Machine-learning estimates, not calculations

cubic FeNi3(100) grown on rhombohedral LaCuO3(01-12) by estimated r2SCAN+rVV10 => work of separation 4.4 J/m²
hexagonal Pt2Si3(0001) grown on rhombohedral Bi4Se3(0001) by estimated r2SCAN+rVV10 => work of separation 1.1 J/m²
cubic ScSb(100) grown on cubic InAs(100) by estimated r2SCAN+rVV10 (remark: this method failed a lab check: work of separation) => work of separation 1.2 J/m²
hexagonal Ru(0001) grown on monoclinic Pb2O3(10-2) by estimated r2SCAN+rVV10 (remark: this method failed a lab check: work of separation) => work of separation 2.2 J/m²
Ta(110) on top of TaN(10−11) (ε-TaN type) by estimated r2SCAN+rVV10 (remark: this method has passed no lab check, and failed one on pairs that react) => work of separation 4.4 J/m²
tetragonal InBi(001) grown on cubic GaAs(100) by estimated r2SCAN+rVV10 (remark: this method failed a lab check: work of separation) => work of separation 0.5 J/m²
Cmcm YGe3(010) on Fm-3m Li2S(110) by estimated r2SCAN+rVV10 (remark: this method failed a lab check: work of separation) => work of separation 1.1 J/m²
R-3 CaPdF6(11-20) on C2 BaTi2O5(001) by estimated r2SCAN+rVV10 => work of separation 0.8 J/m²
orthorhombic CrB(111) grown on orthorhombic Sr2PdO3(101) by estimated r2SCAN+rVV10 (remark: this method failed a lab check: work of separation) => work of separation 1 J/m²
hexagonal Ho(10-10) grown on tetragonal Hf2Ge(112) by estimated r2SCAN+rVV10 => work of separation 3.1 J/m²
tetragonal Ba2Nb5O9(001) grown on cubic GaAs(100) by estimated r2SCAN+rVV10 (remark: this method failed a lab check: work of separation) => work of separation 1.3 J/m²
monoclinic Ni3Sn4(20-1) grown on fcc Pb(111) by estimated r2SCAN+rVV10 => work of separation 1.6 J/m²